Machine-learning estimates, not calculations

Compound; Symmetry; Case; Method; Migration barrier [eV]
θ-aluminium oxide; -; migration of the Nb interstitial, charge state +3; ML-estimated HSE06; 1.58
ZrO2; P42/nmc; Ag migration by the interstitial mechanism, tetragonal, charge +2; surrogate r2SCAN; 1.88